Estimates, from a fitted model

For each compound: ML-estimated C44 [GPa]; ML-estimated thermal conductivity [W/(m K)]; ML-estimated bulk modulus [GPa]; ML-estimated Debye temperature θ_D [kelvins]; ML-estimated melting point [K]
CoC: 122, 14.6, 267, 630, 1585
Cr5Ga3: 73, 5.5, 136, 450, 1417
Nb3Mo7 (space group I-43m, no. 217): 76, 73, 241, 390, 2488
Hf3Li: 48.0, 20.5, 86, 240, 1675
RbCa2PtF9: 19.5, 1.12, 39.1, 270, 1019
Hf0.76Gd0.24O1.909: 88, 2.46, 180, 450, 2640
ScCoO3 (space group R3c): 105, 8.2, 209, 620, 2045
Pd0.7Ir0.3: 114, 77, 235, 330, 1828